Every entry in this file is a machine-learned estimate of what the listed functional would return, not a calculated or measured result. Some random noise has been added.

Estimated HSE06 puts the neutral-state binding energy for monolayer MoS2 in which a vacancy left by a missing Mo atom has captured an extra Co atom on the monolayer at 4.9 eV.
The estimated HSE06 binding energy for Te occupying one O site and substitutional Be on the Zr site in adjacent positions in the monoclinic ZrO2 lattice (remark: all defects neutral) is about 3.47 eV.
The estimated HSE06 functional places the binding energy (drop in energy from two distant neutral defects to one neutral pair) for Ni substituting for W in the first coordination shell of a vacancy on the Se sublattice in WSe2 (P63/mmc) at 1.2 eV.
For reference, the estimated HSE06 pair dissociation energy (energy needed to split the neutral pair into isolated neutral defects) for a single H interstitial directly beside the Hf interstitial in BAs is 1.66 eV.
For reference, the estimated HSE06 neutral binding energy (referenced to the two isolated neutral defects, positive if pairing is favoured) for the 1NN complex of the V_Ga defect with Cd on the Ga sublattice in GaP is 0.85 eV.
The estimated HSE06 result for the pair stabilization energy (energy saved by combining two neutral defects into a neutral complex) of the defect formed when a single O vacancy captures one Ni atom in an interstitial position in rhombohedral LaAlO3 is 2.3 eV.
The predicted pairwise binding energy for a defect pair in InGaAs2 (P-4m2) with Cl occupying one As site next to one Ti atom in an interstitial position (remark: all defects neutral), using estimated HSE06, is 0.3 eV.
For the pairing energy (isolated neutral defects minus neutral pair, positive if bound) of substitutional Sb on the N site and interstitial N in adjacent positions in the BN (P63/mmc) lattice, estimated HSE06 yields about 4.0 eV.
If you need the neutral complex binding energy for a single Ba atom replacing W and the Hf-on-W substitution in adjacent positions in the bulk 2H-WSe2 lattice, estimated HSE06 gives 0.1 eV.
The estimated HSE06 prediction for the binding energy (energy released when two neutral defects form a neutral pair) of the Bi-on-O substitution and substitutional F on the O site on neighbouring sites in ZrO2 (P21/c) is about 2.5 eV.
Density functional theory with estimated HSE06 puts the pair dissociation energy (energy needed to split the neutral pair into isolated neutral defects) for interstitial B and substitutional Ga on the Si site on neighbouring sites in Si3N4 at 5.0 eV.
The short answer is that the estimated HSE06 pair binding energy for the 1NN complex of the H-on-N substitution with the Ru interstitial in GaN (P63mc) (remark: all defects neutral) is 3.86 eV.
As for the first-neighbour pair formed by the Hf interstitial and substitutional Pt on the Al site in Al2O3 (C2/m) (remark: all defects neutral), the binding energy with estimated HSE06 comes out at about 5.72 eV.
If estimated HSE06 is used for ZnS (F-43m) with Re on the Zn sublattice sitting right next to an extra Ru atom between lattice sites, the resulting pair binding energy (energy of the isolated neutral defects minus that of the neutral pair) is 1.86 eV.
For a system consisting of bulk 2H-MoS2 containing a single N interstitial and the Ba-on-Mo substitution as nearest neighbours, the estimated HSE06 pair dissociation energy (energy needed to split the neutral pair into isolated neutral defects) is about 2.0 eV.
